| compound | functional | remark | form. energy [eV/atom] |
|---|---|---|---|
| a-TaGeSbTe (atomic ratio Ta:Ge:Sb:Te = 18:15:18:49) | ML-r²SCAN+D3 | a learned potential made the glass | -0.24 |
| a-Mg–Ta–O–N (27.7 at.% Mg, 15.6 at.% Ta, 36.9 at.% O and 19.9 at.% N) | ML-r2SCAN | a learned potential made the glass | -2.21 |
| a-Al–Si–O–N (20.3 at.% Al, 17.3 at.% Si, 56.7 at.% O and 5.6 at.% N) | ML-r2SCAN | a learned potential made the glass | -2.81 |
| a-Si–Ta–Al–O (20 at.% Si, 8.2 at.% Ta, 4.6 at.% Al and 67.3 at.% O) | ML-r2SCAN | a learned potential made the glass | -2.94 |